At the ML-r2SCAN+rVV10 with HSE06 band edges level, P-6m2 MoP(10-10) on P2/c NiWO4(120) (remark: this method failed a lab check) shows a Schottky barrier to the conduction band of 1.12 eV.
At the ML-r2SCAN+rVV10 with HSE06 band edges level, Fm-3m Co(111) on Pnma GeSe(100) (remark: this method failed a lab check) shows a Schottky barrier to the conduction band of 0.43 eV.
According to ML-r2SCAN+rVV10 with HSE06 band edges, Fe(100) on TiNiSn(100) (remark: this method failed a lab check) has a Schottky barrier to the conduction band of 0.14 eV.
According to ML-r2SCAN+rVV10 with HSE06 band edges, TaN(10-11) [P-62m] on Ge(111) (remark: this method failed a lab check) has a Schottky barrier to the conduction band of 0.60 eV.
According to ML-r2SCAN+rVV10 with HSE06 band edges, TaN(10-10) [P-6m2] on NaI(100) (remark: this method failed a lab check) has a Schottky barrier to the conduction band of 3.67 eV.
According to ML-r2SCAN+rVV10 with HSE06 band edges, Ac(111) on La2Hf2O7(110) (remark: this method failed a lab check) has a Schottky barrier to the conduction band of 1.34 eV.
At the ML-r2SCAN+rVV10 with HSE06 band edges level, NbB2(10-11) on TiO2(101) [I41/amd] (remark: this method failed a lab check) shows a Schottky barrier to the conduction band of 0.15 eV.
At the ML-r2SCAN+rVV10 with HSE06 band edges level, Na(111) on GaPO4(0001) (remark: this method failed a lab check) shows a Schottky barrier to the conduction band of 1.45 eV.
According to ML-r2SCAN+rVV10 with HSE06 band edges, YAg(110) on PbI2(0001) [4H polytype] (remark: this method failed a lab check) has a Schottky barrier to the conduction band of 0.23 eV.
According to ML-r2SCAN+rVV10 with HSE06 band edges, ScNi2(110) on La2Hf2O7(110) (remark: this method failed a lab check) has a Schottky barrier to the conduction band of 1.75 eV.
At the ML-r2SCAN+rVV10 with HSE06 band edges level, CuAl(001) on WS2(0001) (remark: this method failed a lab check) shows a Schottky barrier to the conduction band of 0.50 eV.
According to ML-r2SCAN+rVV10 with HSE06 band edges, Fm-3m Au(110) on F-43m GaSb(100) (remark: this method failed a lab check) has a Schottky barrier to the conduction band of 0.56 eV.